A fitted model's guesses for real and hypothetical materials (not calculations).

According to ML-r²SCAN, C15b AuBe5 has a plasma frequency of 4.78 eV. At the ML-r²SCAN and r²SCAN+rVV10 level, C24H20BRb (I-42m, No. 121) shows a low-frequency dielectric constant of 3.62. According to ML-HSE06, Zn11BeTi24O60 (Imm2) has a predicted bandgap energy of 4.42 eV. At the ML-r²SCAN+rVV10 with HSE06 band edges level, a film of BaO(100) on RbMnF3(100) shows a ΔE_v (film relative to the substrate) of 0.70 eV.